Estimates, from a fitted model

ML-estimated band gap [eV]
Zn0.91Cd0.09Se, 2.54
EuLaW2O9 (Pnma), 3.73
Zn0.85Mn0.15OP0.06, 3.22
Mg6Ga2SnSe11, 2.23
Rb5CuPt6Se27, 1.16
NaIn0.25Sc0.75Te2O6, 4.08
EuV2YO8, 3.16
Eu8NbTl3Si2Se20, 1.17
KTaS5Si, 1.98
LaBe3P3, 0.45
AlS0.01N0.99, 6.10
Li4.14Fe0.86TeO6, 2.66
AgAl0.4In0.6Te2, 1.44
Si0.8Sn0.2Se2, 2.10
MnO0.1S0.9, 2.78
Cs2LiTaTe4, 1.79
Na2ZnSnTe4, 1.01
Fe3H3PbO8, 1.87
MnFeO3, 1.51
MgGa2Te4, 1.80
SrGe4Sb2Ir4, 0.40
Zn0.9Ga0.02P0.1S0.98, 2.98
GaFeO2, 2.11
CeAlC3O6, 3.38
ZnAl0.25Ga1.75O4, 4.73
CeMg2H7Ni, 1.32
Ba5NiPO4F9, 4.52
In0.18Ga1.82O3, 4.67
Sr3Ga2S5Cl2 (P21), 3.44
AgZn2GaO4, 2.26
Al2GdO4Cl, 6.22
Mg0.4Mn0.6Yb2Se4, 1.52